According to ML-r2SCAN+rVV10, a Cu(111)/Al2SiO5(001) stack (remark: this method failed a lab check) has a work of separation W_sep of 0.8 J m-2. At the ML-r2SCAN+rVV10 level, a Cu(111)/B-terminated HfB2(0001) stack (remark: this method failed a lab check) shows a work of separation W_sep of 4.1 J m-2. According to ML-r2SCAN+rVV10, a CuZn(110)/α-cristobalite-structured SiO2(001) stack (remark: this method failed a lab check) has a work of separation W_sep of 1.6 J m-2. According to ML-r2SCAN+rVV10, an Ag(001)/LiGaO2(100) stack (remark: this method failed a lab check) has a work of separation W_sep of 1.3 J m-2. According to ML-r2SCAN+rVV10, a Ni(001)/TaB(111) stack (remark: this method failed a lab check) has a work of separation W_sep of 5.0 J m-2. According to ML-r2SCAN+rVV10, a Ni(001)/Si-terminated Mo3Si(110) stack (remark: this method failed a lab check) has a work of separation W_sep of 4.3 J m-2. According to ML-r2SCAN+rVV10, a TiAl(101)/PtCoO2(11−20) stack (remark: this method failed a lab check) has a work of separation W_sep of 4.2 J m-2. According to ML-r2SCAN+rVV10, a CoAl(110)/Al-terminated Ti2AlN(0001) stack (remark: this method failed a lab check) has a work of separation W_sep of 3.6 J m-2. At the ML-r2SCAN+rVV10 level, Ce(001) on PtCoO2(01−12) (delafossite structure) (remark: this method failed a lab check) shows a work of separation W_sep of 4.1 J m-2. At the ML-r2SCAN+rVV10 level, an AgMg(110)/corundum-structured Al2O3(0001) stack (remark: this method failed a lab check) shows a work of separation W_sep of 1.5 J m-2. According to ML-r2SCAN+rVV10, a Cu3Au(111)/polar orthorhombic hafnia-structured ZrO2(100) stack (remark: this method failed a lab check) has a work of separation W_sep of 0.9 J m-2. According to ML-r2SCAN+rVV10, a Cd(0001)/Ta2C(0001) stack (remark: this method failed a lab check) has a work of separation W_sep of 2.9 J m-2. According to ML-r2SCAN+rVV10, an Ag(001)/Nb2C(01−12) stack (remark: this method failed a lab check) has a work of separation W_sep of 2.5 J m-2. At the ML-r2SCAN+rVV10 level, an Au(111)/GaN(11−20) stack (remark: this method failed a lab check) shows a work of separation W_sep of 1.4 J m-2. At the ML-r2SCAN+rVV10 level, a Mo(110)/Ti2N(111) stack (remark: this method failed a lab check) shows a work of separation W_sep of 3.8 J m-2. According to ML-r2SCAN+rVV10, Pb(001) on PbWO4(101) (scheelite structure) (remark: this method failed a lab check) has a work of separation W_sep of 0.3 J m-2. According to ML-r2SCAN+rVV10, an Os(0001)/V2O5(001) stack (remark: this method failed a lab check) has a work of separation W_sep of 1.1 J m-2. According to ML-r2SCAN+rVV10, Au(001) on Li2O(111) (antifluorite structure) (remark: this method failed a lab check) has a work of separation W_sep of 0.7 J m-2. At the ML-r2SCAN+rVV10 level, Ta(110) on La2SiO5(100) (X1 oxyorthosilicate structure) (remark: this method failed a lab check) shows a work of separation W_sep of 1.5 J m-2. According to ML-r2SCAN+rVV10, a Ti(0001)/SrO-terminated SrTiO3(001) stack (remark: this method failed a lab check) has a work of separation W_sep of 1.8 J m-2. At the ML-r2SCAN+rVV10 level, a V(110)/K-terminated KMgF3(001) stack (remark: this method failed a lab check) shows a work of separation W_sep of 0.4 J m-2. At the ML-r2SCAN+rVV10 level, a Cd(0001)/NaF(001) stack (remark: this method failed a lab check) shows a work of separation W_sep of 0.3 J m-2. According to ML-r2SCAN+rVV10, a Ca(111)/Ta2O5(111) stack (remark: this method failed a lab check) has a work of separation W_sep of 2.0 J m-2. According to ML-r2SCAN+rVV10, Os(0001) on LaOBr(001) (matlockite structure) (remark: this method failed a lab check) has a work of separation W_sep of 0.5 J m-2.